However they are worded, all statements below give machine-learned estimates of the named method's results, not calculations or measurements. Some random noise has been added.

The surrogate HSE06 hybrid DFT result for the binding energy (positive if they attract) (between neutral defects) of Cu on Sn's site next to F on O's site in rutile SnO2 (P42/mnm) is 2.5 eV.
The surrogate HSE06 hybrid DFT data give the pair binding energy (neutral charge states, negative if unbound) for an extra Ni atom on the monolayer and Bi substituting for Mo on neighbouring sites in 1L MoS2 as 2.3 eV.
Next is a defect pair of B-site Zr and B-site Sr in hexagonal BN, where surrogate HSE06 hybrid DFT puts the E_bind (energy released on pairing) for neutral pair from neutral constituents at 5.4 eV.
The surrogate HSE06 hybrid DFT number for the binding energy (neutral defects, positive if bound) of F on Si's site next to interstitial Na in diamond cubic Si (Fd-3m) is 2.4 eV.
Q: What is the surrogate r2SCAN meta-GGA segregation energy (dopant energy at the best interface site minus that inside the semiconductor) for a single Al interstitial at the boundary between Ge(111) and a film of Mo (remark: an idealized interface)? A: about -3.2 eV.
